Machine-learning estimates, not calculations

* P42/nmc HfO2(100) on Pnma LaYO3(001): surrogate r²SCAN+rVV10 ideal work of separation 2.61 J/m2
* Cmc21 K2Se3(110) on C2/c YNbO4(22-1): surrogate r²SCAN+rVV10 ideal work of separation 0.71 J/m2
* NiSi(011) on top of KF(100): surrogate r²SCAN+rVV10 (remark: this method failed a lab check: work of separation) ideal work of separation 0.59 J/m2
* Cu3Al(100) on top of AgCoO2(0001): surrogate r²SCAN+rVV10 (remark: this method failed a lab check: work of separation) ideal work of separation 2.35 J/m2
* NiAl(110) coating on B-terminated W2B(001) (CuAl2 structure): surrogate r²SCAN+rVV10 (remark: this method has passed no lab check, and failed one on pairs that react) ideal work of separation 3.57 J/m2
* Fd-3m ZrW2(100) on Cmcm ZrSi2(001): surrogate r²SCAN+rVV10 ideal work of separation 4.09 J/m2
* V3Sb(110) on top of ZnTe(110): surrogate r²SCAN+rVV10 (remark: this method failed a lab check: work of separation) ideal work of separation 2.75 J/m2
* Re(0001) coating on Sc-terminated ScB2(0001) (aluminium diboride structure): surrogate r²SCAN+rVV10 (remark: this method has passed no lab check, and failed one on pairs that react) ideal work of separation 4.11 J/m2
* LuMg(110) on top of NbPd3(101): surrogate r²SCAN+rVV10 ideal work of separation 3.63 J/m2
* Gd2BiO2(101) on top of Bi2Te2S(0001): surrogate r²SCAN+rVV10 (remark: this method failed a lab check: work of separation) ideal work of separation 0.53 J/m2
* Nb5Te4(110) on top of Sn(100): surrogate r²SCAN+rVV10 ideal work of separation 0.66 J/m2
* Ru(0001) on BaWO4(001) (scheelite structure): surrogate r²SCAN+rVV10 (remark: this method failed a lab check: a work of adhesion's change between two substrates) ideal work of separation 0.92 J/m2